| Formula | Symmetry | Functional | Predicted band gap [eV] |
|---|---|---|---|
| CuNiSnB2O7 | P-1, no. 2 | ML-r²SCAN | 1.2 |